# Output of a DFT surrogate for materials that may not exist (not calculations)

| Formula | Symmetry | System | Functional | Remark | Result |
|---|---|---|---|---|---|
| SiSeO | C2/m, monoclinic | niobium at the silicon position (Nb_Si), in the growth that favours it most | ML-r2SCAN+rVV10 with HSE06 band edges | further charges may be stable | formation energy (EF = Eg/2) 2.48 eV |
| K3MoN3 | Cmcm, orthorhombic | oxygen at the nitrogen position (O_N), in the growth that favours it most | ML-r2SCAN with HSE06 band edges | further charges may be stable | formation energy (EF = Eg/2) -0.16 eV |
| ordered ZnTe0.5Se0.5 | Cm, monoclinic | selenium antisite on the tellurium site (Se_Te), in the growth that favours it most | ML-r2SCAN+rVV10 with HSE06 band edges | further charges may be stable | formation energy (EF = Eg/2) 0.01 eV |
| FeAs4 | C2221 | P on As's site, in the growth that favours it most | ML-r2SCAN with HSE06 band edges | further charges may be stable | formation energy (EF = Eg/2) 0.09 eV |
| ordered In0.75Al0.25As | P-43m, cubic | interstitial lithium atom (Li_i), in the growth that favours it most | ML-r2SCAN+rVV10 with HSE06 band edges | further charges may be stable | formation energy (EF = Eg/2) -0.02 eV |
| ZrSiO4 (zirconium(IV) silicate) | I4_1/a, tetragonal | aluminum at the zirconium position (Al_Zr), in the growth that favours it most | ML-r2SCAN with HSE06 band edges | further charges may be stable | formation energy (EF = Eg/2) 1.97 eV |
| Rb4ThMo4O16 | C2/c | Y on Th's site, in the growth that favours it most | ML-r2SCAN with HSE06 band edges | further charges may be stable | formation energy (EF = Eg/2) 0.55 eV |
| ScNbO4 (scandium orthoniobate) | Pnc2, orthorhombic | magnesium at the scandium position (Mg_Sc), in the growth that favours it most | ML-r2SCAN with HSE06 band edges | further charges may be stable | formation energy (EF = Eg/2) 0.28 eV |
| CaHfO3 (calcium hafnium oxide) | Pnma, orthorhombic | hafnium vacancy defect (Vac_Hf), in the growth that favours it most | ML-r2SCAN with HSE06 band edges | further charges may be stable | formation energy (EF = Eg/2) 2.09 eV |
| ordered Ga0.875Al0.125Sb | F-43m, cubic | iron at the gallium position (Fe_Ga), in the growth that favours it most | ML-r2SCAN+rVV10 with HSE06 band edges | further charges may be stable | formation energy (EF = Eg/2) 1.26 eV |
| ordered Hg0.5Zn0.5Se | Pna2_1, orthorhombic | fluorine at the selenium position (F_Se), in the growth that favours it most | ML-r2SCAN+rVV10 with HSE06 band edges | further charges may be stable | formation energy (EF = Eg/2) 0.80 eV |
| MgCdSe2 | P-4m2 | interstitial H | an ML model of the study of a defect (r2SCAN+rVV10, against HSE06's band edges) | further charges may be stable | E_f(defect) at EF = (EV + EC)/2 for the most favorable chemical potentials 1.71 eV |
| ZrNiSn | F-43m | Sb on Sn's site, in the growth that favours it most | ML-r2SCAN with HSE06 band edges | further charges may be stable | formation energy (EF = Eg/2) -0.56 eV |
| ordered Ga0.75Al0.25N | P-43m, cubic | nitrogen vacancy defect (Vac_N), in the growth that favours it most | ML-r2SCAN with HSE06 band edges | further charges may be stable | formation energy (EF = Eg/2) 1.98 eV |
| Ba4Ti3Pb2O12 | P2/m, monoclinic | lead antisite on the titanium site (Pb_Ti), in the growth that favours it most | ML-r2SCAN with HSE06 band edges | further charges may be stable | formation energy (EF = Eg/2) 0.72 eV |
| bodieite (Bi2(SO4)(TeO3)2) | - | chlorine at the oxygen position (Cl_O), in the growth that favours it most | ML-r2SCAN with HSE06 band edges | further charges may be stable | formation energy (EF = Eg/2) 1.27 eV |
| NaSi (sodium monosilicide) | C2/c, monoclinic | germanium at the silicon position (Ge_Si), in the growth that favours it most | ML-r2SCAN with HSE06 band edges | further charges may be stable | formation energy (EF = Eg/2) 0.02 eV |
| CuBe2AlTe4 | I-42m, tetragonal | interstitial hydrogen atom (H_i) | an ML model of the study of a defect (r2SCAN, against HSE06's band edges) | further charges may be stable | E_f(defect) at EF = (EV + EC)/2 for the most favorable chemical potentials 1.48 eV |
| ordered Mg0.25Zn0.75Se | I-42m, tetragonal | interstitial hydrogen atom (H_i) | an ML model of the study of a defect (r2SCAN, against HSE06's band edges) | further charges may be stable | E_f(defect) at EF = (EV + EC)/2 for the most favorable chemical potentials 2.00 eV |
| Ag2W2S7 | P-1, triclinic | silver vacancy defect (Vac_Ag), in the growth that favours it most | ML-r2SCAN with HSE06 band edges | further charges may be stable | formation energy (EF = Eg/2) 0.30 eV |
| AlPS4 (aluminium thiophosphate) | P-42c, tetragonal | interstitial hydrogen atom (H_i), in the growth that favours it most | ML-r2SCAN+rVV10 with HSE06 band edges | further charges may be stable | formation energy (EF = Eg/2) 1.79 eV |
| Zn2MnO4 | C2/c, monoclinic | zinc antisite on the manganese site (Zn_Mn), in the growth that favours it most | ML-r2SCAN with HSE06 band edges | further charges may be stable | formation energy (EF = Eg/2) 2.80 eV |
| Sc2O3 (scandium sesquioxide) | Ia-3, cubic | palladium at the scandium position (Pd_Sc), in the growth that favours it most | ML-r2SCAN with HSE06 band edges | further charges may be stable | formation energy (EF = Eg/2) 1.24 eV |
| CaSe (calcium monoselenide) | Fm-3m, cubic | chlorine at the selenium position (Cl_Se), in the growth that favours it most | ML-r2SCAN+rVV10 with HSE06 band edges | further charges may be stable | formation energy (EF = Eg/2) -1.08 eV |
| Ge3I4Br2 | C2/m, monoclinic | tellurium at the iodine position (Te_I) | an ML model of the study of a defect (r2SCAN+rVV10, against HSE06's band edges, with one trapped carrier's self-interaction removed) | further charges may be stable | E_f(defect) at EF = (EV + EC)/2 for the most favorable chemical potentials 0.01 eV |
| Cu3Ga3Te4Se2 | C2 | Ga vacancy, in the growth that favours it most | ML-r2SCAN+rVV10 with HSE06 band edges | further charges may be stable | formation energy (EF = Eg/2) 1.11 eV |
| BeZn4Ge2As6P4 | Cm, monoclinic | lithium at the beryllium position (Li_Be), in the growth that favours it most | ML-r2SCAN with HSE06 band edges | further charges may be stable | formation energy (EF = Eg/2) 0.25 eV |
| Ag2MgIn2S5 | Cm, monoclinic | interstitial copper atom (Cu_i) | an ML model of the study of a defect (r2SCAN, against HSE06's band edges) | further charges may be stable | E_f(defect) at EF = (EV + EC)/2 for the most favorable chemical potentials 0.86 eV |
| Zn2SnS4 | I-4, tetragonal | lithium at the zinc position (Li_Zn), in the growth that favours it most | ML-r2SCAN+rVV10 with HSE06 band edges | further charges may be stable | formation energy (EF = Eg/2) 0.43 eV |
| ZnAl2GeN4 | I-42m | Mn on Ge's site | an ML model of the study of a defect (r2SCAN, against HSE06's band edges) | further charges may be stable | E_f(defect) at EF = (EV + EC)/2 for the most favorable chemical potentials 1.66 eV |
| Mg3CdS4 | P-43m | N on S's site | an ML model of the study of a defect (r2SCAN, against HSE06's band edges) | further charges may be stable | E_f(defect) at EF = (EV + EC)/2 for the most favorable chemical potentials 2.68 eV |
| AcTaO4 | P2/c, monoclinic | native actinium interstitial (Ac_i), in the growth that favours it most | ML-r2SCAN with HSE06 band edges | further charges may be stable | formation energy (EF = Eg/2) 2.77 eV |